Machine-learning estimates for known or invented materials (not first-principles results)

## Sc2ZrSe5 in No. 34
ML-r2SCAN meta-GGA results
optical dielectric constant calculated with r2SCAN: 9.4

## NiSeY4·5H2O in No. 2
ML-r2SCAN+rVV10 results
hole mass: 2.04 m_0